an ML model of a dielectric-dependent hybrid with spin–orbit coupling predicts that the interface of PbSnO3 with SrxPb1−xTiO3 (x = 0.5), coherently strained to (001)-oriented Sr0.5Ca0.5SnO3 (remark: this method failed a lab check) has a hole barrier from the first layer into the second of -0.40 eV.
an ML model of a dielectric-dependent hybrid with spin–orbit coupling gives BaZr0.75Hf0.25O3/La0.5Bi0.5ScO3 on PbZr0.25Sn0.75O3(001) (remark: this method failed a lab check) a hole barrier from the first layer into the second of -1.10 eV.
an ML model of a dielectric-dependent hybrid with spin–orbit coupling gives the interface of KxNa1−xSbO3 (x = 0.5) with BaHfxGe1−xO3 (x = 0.25), coherently strained to (001)-oriented SrTiO3 (remark: this method failed a lab check) a hole barrier from the first layer into the second of -0.69 eV.
an ML model of a dielectric-dependent hybrid with spin–orbit coupling predicts that the interface of β-AlxIn1−xGaO3 (x = 0.75) with β-(AlxGa1−x)2O3 (x = 0.625), coherently strained to (001)-oriented β-Al0.75Ga1.25O3 (remark: this method failed a lab check) has a hole barrier from the first layer into the second of 0.22 eV.
an ML model of a dielectric-dependent hybrid with spin–orbit coupling predicts that the interface of β-AlGaO3 with β-(AlxIn1−x)2O3 (x = 0.75), coherently strained to (−201)-oriented β-Al0.25Ga1.75O3 (remark: this method failed a lab check) has a hole barrier from the first layer into the second of -0.16 eV.
an ML model of a dielectric-dependent hybrid with spin–orbit coupling gives the interface of NaSbO3 with LaAlxY1−xO3 (x = 0.25), coherently strained to (001)-oriented La0.5Bi0.5ScO3 (remark: this method failed a lab check) a hole barrier from the first layer into the second of -0.56 eV.
an ML model of a dielectric-dependent hybrid with spin–orbit coupling gives the interface of SrSnxTi1−xO3 (x = 0.25) with LaAlxSc1−xO3 (x = 0.5), coherently strained to (001)-oriented BaTiO3 (remark: this method failed a lab check) a hole barrier from the first layer into the second of 0.08 eV.
an ML model of a dielectric-dependent hybrid with spin–orbit coupling predicts that the interface of PbHfO3 with LaAlxLu1−xO3 (x = 0.75), coherently strained to (001)-oriented CaZrO3 (remark: this method failed a lab check) has a hole barrier from the first layer into the second of 0.55 eV.
an ML model of a dielectric-dependent hybrid with spin–orbit coupling gives the interface of YAlxLu1−xO3 (x = 0.25) with SrTiO3, coherently strained to (001)-oriented BaTiO3 (remark: this method failed a lab check) a hole barrier from the first layer into the second of 0.05 eV.
an ML model of a dielectric-dependent hybrid with spin–orbit coupling predicts that the interface of KTaO3 with BiAlO3, coherently strained to (001)-oriented SrTi0.75Ge0.25O3 (remark: this method failed a lab check) has a hole barrier from the first layer into the second of -0.76 eV.
an ML model of a dielectric-dependent hybrid with spin–orbit coupling predicts that KNb0.25Sb0.75O3/LaAlO3 on LaScO3(001) (remark: this method failed a lab check) has a hole barrier from the first layer into the second of -0.40 eV.
an ML model of a dielectric-dependent hybrid with spin–orbit coupling gives Sr0.5Pb0.5ZrO3/Ba0.5Pb0.5HfO3 on SrZr0.25Sn0.75O3(001) (remark: this method failed a lab check) a hole barrier from the first layer into the second of 0.41 eV.
an ML model of a dielectric-dependent hybrid with spin–orbit coupling gives the interface of PbSnO3 with LaScO3, coherently strained to (001)-oriented KNbO3 (remark: this method failed a lab check) a hole barrier from the first layer into the second of 0.46 eV.
an ML model of a dielectric-dependent hybrid with spin–orbit coupling gives KTa0.25Sb0.75O3/PbZrO3 on BiYO3(001) (remark: this method failed a lab check) a hole barrier from the first layer into the second of -1.00 eV.
an ML model of a dielectric-dependent hybrid with spin–orbit coupling gives the interface of YGaxSc1−xO3 (x = 0.25) with AgNbO3, coherently strained to (001)-oriented SrTiO3 (remark: this method failed a lab check) a hole barrier from the first layer into the second of -1.01 eV.
an ML model of a dielectric-dependent hybrid with spin–orbit coupling gives the interface of PbSnO3 with BaxSr1−xZrO3 (x = 0.5), coherently strained to (001)-oriented PbZrO3 (remark: this method failed a lab check) a hole barrier from the first layer into the second of 0.89 eV.
an ML model of a dielectric-dependent hybrid with spin–orbit coupling gives β-Al1.25Ga0.75O3/β-Al1.5In0.25Ga0.25O3 on β-Al0.75Ga1.25O3(010) (remark: this method failed a lab check) a hole barrier from the first layer into the second of 0.13 eV.
an ML model of a dielectric-dependent hybrid with spin–orbit coupling gives the interface of SrSnxTi1−xO3 (x = 0.75) with CaZrO3, coherently strained to (001)-oriented KTa0.5Sb0.5O3 (remark: this method failed a lab check) a hole barrier from the first layer into the second of 0.01 eV.
an ML model of a dielectric-dependent hybrid with spin–orbit coupling gives the interface of CaTiO3 with BaxPb1−xTiO3 (x = 0.5), coherently strained to (001)-oriented BaTiO3 (remark: this method failed a lab check) a hole barrier from the first layer into the second of -0.81 eV.
an ML model of a dielectric-dependent hybrid with spin–orbit coupling gives β-AlIn0.25Ga0.75O3/β-Al1.5Ga0.5O3 on β-Al0.75Ga1.25O3(010) (remark: this method failed a lab check) a hole barrier from the first layer into the second of 0.07 eV.
an ML model of a dielectric-dependent hybrid with spin–orbit coupling gives the interface of β-(AlxGa1−x)2O3 (x = 0.375) with β-Al1.5In0.25Ga0.25O3, coherently strained to (001)-oriented β-AlGaO3 (remark: this method failed a lab check) a hole barrier from the first layer into the second of 0.18 eV.
an ML model of a dielectric-dependent hybrid with spin–orbit coupling gives the interface of β-(AlxGa1−x)2O3 (x = 0.25) with β-Y2O3, coherently strained to (001)-oriented β-Al0.75In0.25GaO3 (remark: this method failed a lab check) a hole barrier from the first layer into the second of 0.08 eV.
an ML model of a dielectric-dependent hybrid with spin–orbit coupling predicts that β-Al1.25Ga0.75O3/β-Ga2O3 on β-Al1.25Ga0.75O3(−201) (remark: this method failed a lab check) has a hole barrier from the first layer into the second of -0.32 eV.
an ML model of a dielectric-dependent hybrid with spin–orbit coupling gives SrSnO3/KTa0.5Sb0.5O3 on SrTiO3(001) (remark: this method failed a lab check) a hole barrier from the first layer into the second of 0.02 eV.
an ML model of a dielectric-dependent hybrid with spin–orbit coupling gives the interface of PbHfO3 with SrZrxTi1−xO3 (x = 0.75), coherently strained to (001)-oriented Sr0.5Pb0.5ZrO3 (remark: this method failed a lab check) a hole barrier from the first layer into the second of 0.98 eV.
an ML model of a dielectric-dependent hybrid with spin–orbit coupling gives the interface of NaTaO3 with BaSnO3, coherently strained to (001)-oriented BiScO3 (remark: this method failed a lab check) a hole barrier from the first layer into the second of 0.46 eV.
an ML model of a dielectric-dependent hybrid with spin–orbit coupling gives the interface of BaZrxSn1−xO3 (x = 0.5) with BiGaO3, coherently strained to (001)-oriented LaInO3 (remark: this method failed a lab check) a hole barrier from the first layer into the second of -1.27 eV.
an ML model of a dielectric-dependent hybrid with spin–orbit coupling predicts that the interface of BaSnO3 with SrxCa1−xTiO3 (x = 0.5), coherently strained to (001)-oriented K0.5Ag0.5TaO3 (remark: this method failed a lab check) has a hole barrier from the first layer into the second of -0.86 eV.
an ML model of a dielectric-dependent hybrid with spin–orbit coupling gives the interface of BiAlxSc1−xO3 (x = 0.75) with LaxBi1−xAlO3 (x = 0.5), coherently strained to (001)-oriented CaTiO3 (remark: this method failed a lab check) a hole barrier from the first layer into the second of 0.71 eV.
an ML model of a dielectric-dependent hybrid with spin–orbit coupling gives the interface of SrTiO3 with Ba0.5Pb0.5Sn0.25Ti0.75O3, coherently strained to (001)-oriented SrTiO3 (remark: this method failed a lab check) a hole barrier from the first layer into the second of -0.54 eV.
an ML model of a dielectric-dependent hybrid with spin–orbit coupling predicts that the interface of CaZrO3 with KTaO3, coherently strained to (001)-oriented SrSn0.25Ti0.75O3 (remark: this method failed a lab check) has a hole barrier from the first layer into the second of -0.17 eV.
an ML model of a dielectric-dependent hybrid with spin–orbit coupling predicts that β-Ga2O3/β-Al1.25Ga0.75O3 on β-In0.25Ga1.75O3(−201) (remark: this method failed a lab check) has a hole barrier from the first layer into the second of 0.25 eV.